Machine-learning estimates, not calculations

2H-WSe₂, complex formed by La at the W position and a Se vacancy / ML-DFT-HSE06 / binding energy (positive if they attract) (between neutral defects) 1.22 eV
zinc-blende GaSb [F-43m], Ge on Ga's site next to interstitial Cl / surrogate DFT-HSE06 / binding energy (positive if they attract) (Ge_Ga(+1) + Cl_i(-1) → Ge_Ga–Cl_i(0)) 0.35 eV
GaN, complex formed by Re at the Ga position and a Be interstitial / ML-DFT-HSE06 / binding energy (positive if they attract) (Re_Ga(+3) + Be_i(+2) → Re_Ga–Be_i(+5)) -2.45 eV
Si, complex formed by a substitutional Y impurity and a vanadium interstitial / estimated DFT-HSE06 / binding energy (positive if they attract) (Y_Si(0) + vanadium_i(+2) → Y_Si–vanadium_i(+2)) 1.1 eV
ordered Hf₀.₅Zr₀.₅O₂ [No. 7], complex formed by Y at the Zr position and a F interstitial, atomically ordered alloy / ML-estimated DFT-HSE06 / binding energy (positive if they attract) (Fermi level at the conduction band's bottom) 0.23 eV
sapphire (Al₂O₃), complex formed by Fe at the Al position and a N interstitial / estimated DFT-HSE06 / binding energy (positive if they attract) (Fe_Al(0) + N_i(+1) → Fe_Al–N_i(+1)) 0.58 eV
GaAs, complex formed by Nb at the Ga position and S at the As position / ML-DFT-HSE06 / binding energy (positive if they attract) (Nb_Ga(+1) + S_As(+1) → Nb_Ga–S_As(+2)) -0.2 eV
monoclinic ZrO₂ [No. 14], complex formed by F at the O position and a Cu interstitial / surrogate DFT-HSE06 / binding energy (positive if they attract) (F_O(0) + Cu_i(-1) → F_O–Cu_i(-1)) 0.46 eV
cubic Y₂O₃, complex formed by Cl at the O position and a Cu interstitial / surrogate DFT-HSE06 / binding energy (positive if they attract) (Cl_O(+1) + Cu_i(-1) → Cl_O–Cu_i(0)) 0.89 eV
baddeleyite-type HfO₂, complex formed by W at the Hf position and a Na interstitial / ML-predicted DFT-HSE06 / binding energy (positive if they attract) (W_Hf(-3) + Na_i(0) → W_Hf–Na_i(-3)) 1.2 eV
4H-SiC [P63mc], Hf on C's site next to S on C's site / ML-estimated DFT-HSE06 / binding energy (positive if they attract) (Fermi level at mid-gap) 0.27 eV
c-BN, complex formed by Cu at the B position and a Cu interstitial / ML-predicted DFT-HSE06 / binding energy (positive if they attract) (Cu_B(-1) + Cu_i(+1) → Cu_B–Cu_i(0)) 2.22 eV
AlAs, complex formed by Ta at the Al position and an As vacancy / ML-predicted DFT-HSE06 / binding energy (positive if they attract) (between neutral defects) 1.66 eV
β-Si₃N₄ [No. 176], complex formed by a N vacancy and an O interstitial / ML-estimated DFT-HSE06 / binding energy (positive if they attract) (v_N(+1) + O_i(-2) → v_N–O_i(-1)) 4.12 eV
alpha-quartz SiO₂, complex formed by Br at the O position and P at the Si position / ML-DFT-HSE06 / binding energy (positive if they attract) (Br_O(-1) + P_Si(-1) → Br_O–P_Si(-2)) 0.76 eV
MgO [Fm-3m], P on O's site next to a vacancy of O / ML-DFT-HSE06 / binding energy (positive if they attract) (P_O(0) + v_O(+1) → P_O–v_O(+1)) 1.49 eV